Surrogate-model predictions

According to ML-predicted r2SCAN+rVV10, Ta2C(0001) (anti-CdI2 type) covered by Cu3Au(111) (remark: this method has passed no lab check, and failed one on pairs that react) has a work of separation of 4.32 J/m².
According to ML-predicted r2SCAN+rVV10, Pm-3m TmIn3(100) on Fm-3m TbTe(100) has a work of separation of 1.48 J/m².
According to ML-predicted r2SCAN+rVV10, monoclinic Ta2Te3(20-1) covered by hexagonal Ru(0001) has a work of separation of 1.45 J/m².
According to ML-predicted r2SCAN+rVV10, Y-terminated YB2(0001) (aluminium diboride type) covered by Zn(0001) (remark: this method has passed no lab check, and failed one on pairs that react) has a work of separation of 1.98 J/m².
At the ML-predicted r2SCAN+rVV10 level, Fm-3m ZrC(100) on I4/mmm NbGa3(101) shows a work of separation of 2.27 J/m².
According to ML-predicted r2SCAN+rVV10, Immm CsO(010) on I4/mmm Bi2O2Se(103) has a work of separation of 0.57 J/m².
According to ML-predicted r2SCAN+rVV10, P63/mmc LaSeF(10-10) on P-1 Nb2Se9(001) has a work of separation of 0.35 J/m².
At the ML-predicted r2SCAN+rVV10 level, C15 MgCu2(100) covered by tetragonal HfH2(112) shows a work of separation of 2.57 J/m².
According to ML-predicted r2SCAN+rVV10, cubic V3Sb(100) covered by tetragonal Mo5Si3(100) has a work of separation of 4.44 J/m².
According to ML-predicted r2SCAN+rVV10, L12 HfIr3(110) covered by rutile IrO2(100) has a work of separation of 3.68 J/m².
According to ML-predicted r2SCAN+rVV10, rhombohedral Ba2BiSbO6(0001) covered by hexagonal BaAg5(0001) (remark: this method failed a lab check: work of separation) has a work of separation of 1.22 J/m².
At the ML-predicted r2SCAN+rVV10 level, hexagonal Mo2GaC(0001) covered by orthorhombic NiSi(001) shows a work of separation of 4.46 J/m².
According to ML-predicted r2SCAN+rVV10, fcc Pt(100) covered by orthorhombic Cu3Sn(001) has a work of separation of 3.77 J/m².
According to ML-predicted r2SCAN+rVV10, rhombohedral PdCoO2(01-15) covered by hexagonal Co(0001) has a work of separation of 2.35 J/m².
At the ML-predicted r2SCAN+rVV10 level, cubic SrCl2(111) covered by hexagonal Y5Ge3(0001) (remark: this method failed a lab check: work of separation) shows a work of separation of 0.81 J/m².
According to ML-predicted r2SCAN+rVV10, Cmc21 ZrGeTe4(010) on Fd-3m Si(110) has a work of separation of 0.84 J/m².